beta-lutetium disilicate, P substituting for Si (P_Si), in the growth that favours it most / ML-r²SCAN with HSE06 band edges (remark: further charges may be stable) / defect formation energy at the valence band maximum (q = +1): -3.29 eV
rock-salt aluminium nitride, Si substituting for Al (Si_Al), in the growth that favours it most / ML-r²SCAN with HSE06 band edges (remark: further charges may be stable) / defect formation energy at the valence band maximum (q = +1): -1.14 eV
Mn3ZnTe4 [#215], Te vacancy (V_Te), in the growth that favours it most / ML-r²SCAN+rVV10 with HSE06 band edges (remark: further charges may be stable) / defect formation energy at the valence band maximum (q = +1): 1.96 eV
ekanite (Ca2ThSi8O20), H interstitial defect (H_i), in the growth that favours it most / ML-r²SCAN with HSE06 band edges (remark: further charges may be stable) / defect formation energy at the valence band maximum (q = +1): -2.16 eV
ordered Mg0.25Hg0.25Zn0.5S [#121], Te substituting for S (Te_S), in the growth that favours it most / ML-r²SCAN with HSE06 band edges (remark: further charges may be stable) / defect formation energy at the valence band maximum (q = +1): 0.56 eV
tetragonal double perovskite Sr2GaSbO6, H interstitial defect (H_i), in the growth that favours it most / ML-r²SCAN with HSE06 band edges (remark: further charges may be stable) / defect formation energy at the valence band maximum (q = +1): -1.24 eV
cadmium(II) selenide (CdSe) [#186], F substituting for Se (F_Se), in the growth that favours it most / ML-r²SCAN+rVV10 with HSE06 band edges (remark: further charges may be stable) / defect formation energy at the valence band maximum (q = +1): -0.08 eV
Sr2VBr3 [#2], Br vacancy (Vac_Br), in the growth that favours it most / ML-r²SCAN with HSE06 band edges (remark: further charges may be stable) / defect formation energy at the valence band maximum (q = +1): 0.23 eV